ML estimates for possibly hypothetical materials.

Calculations on monolayer MoSe2 on PdBi2 with ML-r2SCAN+rVV10 yield an unrelaxed work of separation W_sep of 0.36 J/m2. Calculations on 1L-SnO on an Au(111) electrode with ML-r2SCAN+rVV10 yield an unrelaxed work of separation W_sep of 1.12 J/m2. With ML-r2SCAN+rVV10, we obtain for 1L-α-In2Se3 (octahedral In down) on a Zn(0001) electrode an unrelaxed work of separation W_sep of 0.53 J/m2. Calculations on 1L-MoSe2 on a Zn(0001) electrode with ML-r2SCAN+rVV10 yield an unrelaxed work of separation W_sep of 0.46 J/m2. Calculations on 1L-SnO on a Mg(0001) electrode with ML-r2SCAN+rVV10 yield an unrelaxed work of separation W_sep of 0.30 J/m2. Calculations on 1L-WSe2 on an Ag(111) electrode with ML-r2SCAN+rVV10 yield an unrelaxed work of separation W_sep of 0.64 J/m2. With ML-r2SCAN+rVV10, we obtain for monolayer BiOCl on Ti3C2Cl2 an unrelaxed work of separation W_sep of 0.21 J/m2. With ML-r2SCAN+rVV10, we obtain for 1L-PtTe2 on a Pd(100) electrode an unrelaxed work of separation W_sep of 2.06 J/m2. With ML-r2SCAN+rVV10, we obtain for 1L-PtS2 on an Au(100) electrode an unrelaxed work of separation W_sep of 0.85 J/m2. Calculations on monolayer ZrSe3 on ZrSiTe with ML-r2SCAN+rVV10 yield an unrelaxed work of separation W_sep of 0.33 J/m2. With ML-r2SCAN+rVV10, we obtain for 1L-ZrNCl on a RhTe2 electrode an unrelaxed work of separation W_sep of 0.22 J/m2. Calculations on 1L-WS2 on an Os(10-10) electrode with ML-r2SCAN+rVV10 yield an unrelaxed work of separation W_sep of 1.58 J/m2. Calculations on 1L-ZrSe2 on an Ag(100) electrode with ML-r2SCAN+rVV10 yield an unrelaxed work of separation W_sep of 0.85 J/m2. With ML-r2SCAN+rVV10, we obtain for 1L-h-BN on a Ca2N electrode an unrelaxed work of separation W_sep of 0.42 J/m2. Calculations on 1L-MoSSe (Se side down) on a Td-MoTe2 electrode with ML-r2SCAN+rVV10 yield an unrelaxed work of separation W_sep of 0.27 J/m2. With ML-r2SCAN+rVV10, we obtain for 1L-antimonene on a Cu(111) electrode an unrelaxed work of separation W_sep of 1.23 J/m2. With ML-r2SCAN+rVV10, we obtain for 1L-HfSe2 on a TiN(100) electrode an unrelaxed work of separation W_sep of 0.90 J/m2. Calculations on monolayer MoSe2 on Tl(0001) with ML-r2SCAN+rVV10 yield an unrelaxed work of separation W_sep of 0.48 J/m2. Calculations on 1L-SnSe on a PdTe2 electrode with ML-r2SCAN+rVV10 yield an unrelaxed work of separation W_sep of 0.43 J/m2. Calculations on 1L-PtS2 on a 1T-TaS2 electrode with ML-r2SCAN+rVV10 yield an unrelaxed work of separation W_sep of 0.28 J/m2. Calculations on 1L-PdSe2 on a Ta2Se electrode with ML-r2SCAN+rVV10 yield an unrelaxed work of separation W_sep of 0.37 J/m2. Calculations on 1L-MoSe2 on a W(110) electrode with ML-r2SCAN+rVV10 yield an unrelaxed work of separation W_sep of 1.52 J/m2. With ML-r2SCAN+rVV10, we obtain for 1L-GeSe on a Pt(100) electrode an unrelaxed work of separation W_sep of 3.01 J/m2. With ML-r2SCAN+rVV10, we obtain for 1L-SnO on a Sn(101) electrode an unrelaxed work of separation W_sep of 0.34 J/m2. With ML-r2SCAN+rVV10, we obtain for 1L-MoSSe (Se side down) on a NiTe2 electrode an unrelaxed work of separation W_sep of 0.30 J/m2. Calculations on 1L-BiOCl on an Au(100) electrode with ML-r2SCAN+rVV10 yield an unrelaxed work of separation W_sep of 0.40 J/m2. Calculations on 1L-WSi2N4 on a TaC(100) electrode with ML-r2SCAN+rVV10 yield an unrelaxed work of separation W_sep of 0.44 J/m2. With ML-r2SCAN+rVV10, we obtain for monolayer SnSe2 on Ta(100) an unrelaxed work of separation W_sep of 7.11 J/m2. With ML-r2SCAN+rVV10, we obtain for 1L-GaSe on a Ru(10-10) electrode an unrelaxed work of separation W_sep of 1.25 J/m2. Calculations on 1L-h-BN on a Fe(110) electrode with ML-r2SCAN+rVV10 yield an unrelaxed work of separation W_sep of 1.15 J/m2. Calculations on monolayer WS2 on Cu(110) with ML-r2SCAN+rVV10 yield an unrelaxed work of separation W_sep of 0.97 J/m2. With ML-r2SCAN+rVV10, we obtain for 1L-PtSe2 on a ZrSiTe electrode an unrelaxed work of separation W_sep of 0.27 J/m2.